Estimated by a model fitted to DFT

Within ML-estimated HSE06, Ti replacing Ge neighboring Zr replacing Ge in rutile GeO2 (P42/mnm) is found to have a binding energy (positive if they attract) (between neutral defects) of 0.09 eV.

Within surrogate HSE06, Fe replacing Zr neighboring Ta replacing Zr in ZrHfO4 (Pc) (chemically ordered alloy) is found to have a binding energy (positive if they attract) (Fe_Zr(+1) + Ta_Zr(+1) + h⁺ → Fe_Zr–Ta_Zr(+3)) of -0.09 eV.

La replacing Al neighboring an interstitial Be atom in α-Al2O3 (R-3c) was studied in ML-predicted HSE06, where its binding energy (positive if they attract) (Fermi level at the conduction band's bottom) equals 0.43 eV.

Within ML-HSE06, Sc replacing Si neighboring an O interstitial in α-quartz SiO2 (P3221) is found to have a binding energy (positive if they attract) (Sc_Si(-1) + O_i(-2) → Sc_Si–O_i(-3)) of -0.97 eV.

Be replacing Ti neighboring Zn replacing Ti in rutile TiO2 (P42/mnm) was studied in ML-predicted HSE06, where its binding energy (positive if they attract) (Be_Ti(0) + Zn_Ti(0) → Be_Ti–Zn_Ti(0)) equals 0.84 eV.

A hafnium divacancy in m-HfO2 was studied in estimated HSE06, where its binding energy (positive if they attract) (Fermi level at mid-gap) equals -1.72 eV.

Al on C's site next to Be on Si's site in 4H-SiC (P63mc) was studied in estimated HSE06, where its binding energy (positive if they attract) (between neutral defects) equals 3.19 eV.

Within ML-predicted HSE06, P replacing Ga neighboring Si replacing Ga in GaN is found to have a binding energy (positive if they attract) (P_Ga(+2) + Si_Ga(+1) → P_Ga–Si_Ga(+3)) of -0.94 eV.